Machine-learning estimates, not calculations

| formula | space group | case | method | remark | result |
|---|---|---|---|---|---|
| monoclinic zirconia | #14 | Si–Cr defect pair (Si$_\text{Zr}$–Cr$_\text{i}$) | estimated HSE06 | shallow levels aren't counted | (4+/3+) CTL above the VBM 0.28 eV |
| ZB indium phosphide | - | Se-for-P substitution paired with an interstitial vanadium atom | ML-HSE06 | shallow levels aren't counted | (2+/+) CTL above the VBM 0.9 eV |